Values estimated by a neural network for real and hypothetical materials.

Calculations on Sr5(YO3)3F in R3m with ML-r²SCAN yield a hole mass of 2.58 m_e.

With ML-r²SCAN+rVV10, we obtain for (C6H8N2)(C6O2F4) in P-1 a hole mass of 6.5 m_e.

With ML-r²SCAN+U+rVV10, we obtain for Fr2NaNpCl6 in Fm-3m a hole mass of 18.7 m_e.

Calculations on RbCrUO6(OH)·H2O in P21/c with ML-r²SCAN yield a hole mass of 14.2 m_e.

Calculations on Mg30CdZnO32 in P4/mmm with ML-r²SCAN yield a hole mass of 2.14 m_e.

Calculations on LiSrAgGeS4 in I-4 with ML-r²SCAN yield a hole mass of 0.74 m_e.

Calculations on CaAsS in P21/c with ML-r²SCAN yield a hole mass of 0.53 m_e.

Calculations on Ag2MgSn2Cl8 in Pnn2 with ML-r²SCAN+rVV10, without spin-orbit coupling, averaged at 300 K, over all directions yield a mean hole mass of 1.51 mₑ.